Surrogate-model predictions

When C on O's site next to a vacancy of Ga in beta-Ga2O3 is calculated with ML-HSE06, the reaction energy gain for C_O(+4) + v_Ga(+1) → C_O–v_Ga(+5) is 6.91 eV.